Sr$_{3}$NaSiS$_{3}$ (space group P-1), interstitial S (S$_{\mathrm{i}}$) | ML-HSE06 (remark: further charges may be stable) | donor level (0/+1) above E$_{v}$: 0.3 eV
Cd2SnGeP4 (space group I-4), V on Ge's site | ML-r²SCAN with HSE06 band edges (remark: further charges may be stable) | donor level (0/+1) above E$_{v}$: 0.2 eV
ZnCa$_{2}$O$_{3}$ (space group Cmc2$_{1}$), O-site vacancy (V$_{\mathrm{O}}$) | ML-HSE06 (remark: further charges may be stable) | donor level (0/+1) above E$_{v}$: 2.6 eV
Sc$_{2}$SiTe$_{5}$ (space group P-1), Sc on the Te site (Sc$_{\mathrm{Te}}$) | ML-HSE06 (remark: further charges may be stable) | donor level (0/+1) above E$_{v}$: 0.8 eV
MoCaO$_{4}$ (space group I4$_{1}$/a), substitutional Mn impurity at the Ca site (Mn$_{\mathrm{Ca}}$) | ML-r²SCAN with HSE06 band edges (remark: further charges may be stable) | donor level (0/+1) above E$_{v}$: 2.0 eV
ZrF$_{4}$ (space group Fdd2), interstitial H atom (H$_{\mathrm{i}}$) | ML-HSE06 (remark: further charges may be stable) | donor level (0/+1) above E$_{v}$: 6.4 eV
Hg$_{4}$Ca$_{2}$N$_{2}$O$_{7}$ (space group R-3m), substitutional F impurity at the Hg site (F$_{\mathrm{Hg}}$) | ML-DD-RSH-CAM (remark: further charges may be stable) | donor level (0/+1) above E$_{v}$: 1.5 eV
Y$_{3}$ONS$_{2}$ (space group C2/m), substitutional Cr impurity at the Y site (Cr$_{\mathrm{Y}}$) | ML-HSE06 (remark: further charges may be stable) | donor level (0/+1) above E$_{v}$: 1.1 eV
ordered Sn$_{0.25}$Ge$_{0.75}$O$_{2}$ (space group Immm), substitutional Sb impurity at the Sn site (Sb$_{\mathrm{Sn}}$) | ML-DD-RSH-CAM (remark: further charges may be stable) | donor level (0/+1) above E$_{v}$: 4.5 eV
Nb$_{2}$Te$_{4}$O$_{13}$ (space group Pc), Nb on the O site (Nb$_{\mathrm{O}}$) | ML-DD-RSH-CAM (remark: further charges may be stable) | donor level (0/+1) above E$_{v}$: 3.6 eV
CaZn3S4 (space group Cmc21), Zn on S's site | ML-r²SCAN with HSE06 band edges (remark: further charges may be stable) | donor level (0/+1) above E$_{v}$: 2.2 eV
RbAu2F7 (space group C2/c), F vacancy | ML-r²SCAN with HSE06 band edges (remark: further charges may be stable) | donor level (0/+1) above E$_{v}$: 1.8 eV